Estimated by a model fitted to DFT

Compound, Method, Remark, Work of separation [J/m²]
Fm-3m HoS(100) on Cmcm CsCuO(110), surrogate r2SCAN+rVV10, this method failed a lab check: work of separation, 0.56
CuAu-type NbIr(110)/tetragonal MgSiAs2(101), surrogate r2SCAN+rVV10, this method failed a lab check: work of separation, 2.87
cubic Ca3SnO(110)/cubic Li2AgSb(110), surrogate r2SCAN+rVV10, -, 1.03
Rh(001)–Ni2Si(210) (Co2Si structure) interface, surrogate r2SCAN+rVV10, "this method has passed no lab check, and failed one on pairs that react", 4.6
Ca(001)–TaN(10−11) (ε-TaN structure) interface, surrogate r2SCAN+rVV10, "this method has passed no lab check, and failed one on pairs that react", 2.21
tetragonal Zr2Ni(110)/cubic ScS(100), surrogate r2SCAN+rVV10, -, 1.92
body-centered cubic K(111)/trigonal SnSe2(0001), surrogate r2SCAN+rVV10, this method failed a lab check: work of separation, 1.09
AlB2-type ThNi2(0001)/proustite Ag3AsS3(11-20), surrogate r2SCAN+rVV10, this method failed a lab check: work of separation, 2.39
P63mc CdBr2(0001) on I41/amd Mg2NF(101), surrogate r2SCAN+rVV10, -, 0.35
Fm-3m BaSe(100) on I-42m Zr3GeO8(101), surrogate r2SCAN+rVV10, -, 1.16
orthorhombic Ag3Sn(100)/orthorhombic Pb3O4(110), surrogate r2SCAN+rVV10, this method failed a lab check: work of separation, 0.75
Pm-3m ZrRu(100) on P-4m2 AlGaAs2(100) [zincblende (110)], surrogate r2SCAN+rVV10, this method failed a lab check: work of separation, 3.21
Pnnm RuSb2(010) on R-3m Th3N4(0001), surrogate r2SCAN+rVV10, -, 1.15
P63/mcm Hf5Si3(10-10) on Pbcm TlF(100), surrogate r2SCAN+rVV10, this method failed a lab check: work of separation, 1.27
Im-3m Ta(110) on Fm-3m ZrO2(110), surrogate r2SCAN+rVV10, this method failed a lab check: work of separation, 2.2
cubic FeNi3(111)/orthorhombic TlAgTe(001), surrogate r2SCAN+rVV10, this method failed a lab check: work of separation, 1.75